Rough figures, taken from calculations and perturbed at random

crystal  symmetry  case  method  remark  result
alpha-Al2O3  R-3c  substitutional Ti on the Al site adjacent to Zn occupying one Al site  approximate HSE06  -  binding energy of the complex formed via Ti_Al(+1) + Zn_Al(+1) → Ti_Al–Zn_Al(+2) -0.27 eV
Hf0.5Zr0.5O2 in hafnia's polar orthorhombic form, with Hf and Zr in alternate (001) planes  -  Ga_Hf-Mg_Hf pair  approximate HSE06  some electrons of Ga_Hf–Mg_Hf(-5) may be the host's own; Ga_Hf–Mg_Hf(-5) may not be converged; the host may rearrange around Ga_Hf–Mg_Hf(-5); some electrons of Ga_Hf(-3) may be the host's own; the host may rearrange around Ga_Hf(-3)  binding energy (positive if they attract) (Ga_Hf(-3) + Mg_Hf(-2) → Ga_Hf–Mg_Hf(-5)) -0.82 eV
monoclinic ZrO2  -  Nb_Zr-V_O pair  approximate HSE06  -  defect-pair binding energy for Nb_Zr(+1) + v_O(+2) → Nb_Zr–v_O(+3) -0.26 eV
InGaZnO4  P2/m  substitutional Si on the Ga sublattice next to substitutional Sn on the Ga sublattice, an ordered alloy  approximate HSE06  -  binding energy when E_F lies at mid-gap -0.23 eV